The numbers that follow are not calculations or measurements: all are machine-learned estimates of what the specified method would give. Some random noise has been added.

Question: For a single Ga atom replacing Si at the junction of amorphous Dy0.6Hf0.4O1.7 and SiGe3(001) (remark: an idealized interface; a learned potential made the glass), what is the dopant segregation energy (best interface site relative to the semiconductor interior, negative if the interface is preferred) in surrogate r2SCAN? Answer: -0.2 eV.
For an interface between Eu and Ge(001) containing S at a site normally held by Ge (remark: an idealized interface), the segregation energy (minimum dopant energy over interface sites minus its energy within the semiconductor) at the surrogate r2SCAN level of theory is -5.54 eV.
Evaluating the best-site segregation energy (interface minus semiconductor interior) for Yb (fcc) on Si(111) with Te substituting for Si at the interface (remark: an idealized interface) with surrogate r2SCAN gives -1.6 eV.
Using surrogate r2SCAN, we find that the solute segregation energy (energy with the dopant at its preferred interface site less that with it in the semiconductor) for interstitial Li at the boundary between Si(111) and a film of Pd5B2 (remark: an idealized interface) is about -0.8 eV.
When substitutional B on the Si site sitting between the Cu film and the Si(001) surface (remark: an idealized interface) is treated with surrogate r2SCAN, the interface segregation energy (referenced to the dopant inside the semiconductor, negative if the best interface site attracts it) is -0.68 eV.
For reference, the surrogate r2SCAN interfacial segregation energy (energy at the preferred interface site, taking the semiconductor interior as zero) for substitutional P on the Ge site at the buried interface of Mo2B-covered Ge(111) (remark: an idealized interface) is about -1.5 eV.
With exchange and correlation described by surrogate r2SCAN, the best-site segregation energy (interface minus semiconductor interior) for substitutional Sn at an interface site in the LaPd3 (relaxed from COD 1523422)/Si(001) stack (remark: an idealized interface) is -0.4 eV.
The predicted interface segregation energy for one Ru atom in an interstitial position at the interface between TaPd3 and Ge(111) (remark: an idealized interface), using surrogate r2SCAN, is -2.62 eV.
